Calculated results with some random noise added

1. monoclinic HfO2 (P21/c, monoclinic), Sr(Hf)-Sr(Hf) complex: approximate HSE06 binding energy (positive if they attract) (Sr_Hf(-2) + Sr_Hf(-2) → Sr_Hf–Sr_Hf(-4)) -0.81 eV